A fitted model's guesses for real and hypothetical materials.

With ML-DFT-r2SCAN, we obtain for Y$_2$Mg$_4$PdAu$_2$ (P$\bar{4}$m2, #115) an estimated energy band gap of 0.00 eV. Calculations on Fe on Hf's site in Hf3ZrS8 (R-3m) with ML-r2SCAN+rVV10 with HSE06 band edges (remark: further charges may be stable) yield an acceptor ionization energy (0/−) of 0.57 eV. With ML-DFT-r2SCAN, we obtain for K$_2$ZrO$_3$ (C2/c, #15) (300 K) a lattice thermal conductivity without isotope scattering of 2.37 W/m-K. Calculations on the GaSb$_{0.1875}$As$_{0.8125}$/Sn$_{0.0625}$Ge$_{0.9375}$ heterojunction on a (001) GaAs substrate with ML-HSE06 with spin–orbit coupling (remark: this method failed a lab check) yield a band offset VBM(GaAs$_{0.8125}$Sb$_{0.1875}$) − VBM(Ge$_{0.9375}$Sn$_{0.0625}$) of -0.42 eV. With ML-DFT-r2SCAN, we obtain for the (113) surface of Mg15HgIn4 (P4/mmm) a vacuum work function of 3.82 eV. With ML-r2SCAN with HSE06 band edges, we obtain for a carbon-on-nitrogen substitution (C$_{\mathrm{N}}$) in ScAl$_7$N$_8$ (Cm, #8) (growth conditions most conducive to defect formation) (remark: further charges may be stable) a formation energy (E$_F$ = E$_g$/2) of 1.37 eV. Calculations on paired In-on-Ca and Ca-on-In antisites in CaLaY$_8$Zn$_4$In$_{12}$ (C2, #5) (charge: 0) with ML-DFT-r2SCAN yield a swap energy ΔE$_{swap}$ for two nearby atoms of 0.96 eV. Calculations on the Ge$_{0.25}$Si$_{0.75}$/Ge$_{0.4375}$Si$_{0.5625}$ heterojunction on a (110) Si$_{0.25}$Ge$_{0.75}$ substrate with ML-HSE06 with spin–orbit coupling (remark: this method failed a lab check) yield a band offset VBM(Si$_{0.75}$Ge$_{0.25}$) − VBM(Si$_{0.5625}$Ge$_{0.4375}$) of -0.10 eV.